Approximate values from a learned model for materials that may not exist.

ML-r2SCAN meta-GGA gives the dilute limit of Si doping in fcc zinc metal a solution energy relative to the elemental solute of 0.87 eV. ML-r2SCAN meta-GGA gives the dilute limit of Bi doping in bcc tantalum metal a solution energy relative to the elemental solute of 0.73 eV.